These calculated values have been blurred a little, so none is exact

{"formula": "monoclinic HfO2", "case": "Ba on Hf's site next to La on Hf's site", "xc": "approximate HSE06", "remark": "the host may rearrange around Ba_Hf–La_Hf(0); the host may rearrange around Ba_Hf(0)", "binding energy (positive if they attract) (Ba_Hf(0) + La_Hf(0) → Ba_Hf–La_Hf(0)) [eV]": -0.06}